formula  space group  theory  Fröhlich α (holes)
ZnCu5AgSnTeS5  P1  ML-r2SCAN  0.38
triclinic NaCaV₃O₉ (sodium calcium vanadium oxide)  P1̄, no. 2  ML-r2SCAN  7.6
monoclinic ZrO₂S  P2₁/m, no. 11  ML-r2SCAN+rVV10 and r2SCAN  1.74
cubic Li₉NO₃  Pm3̄m, no. 221  ML-r2SCAN  4.1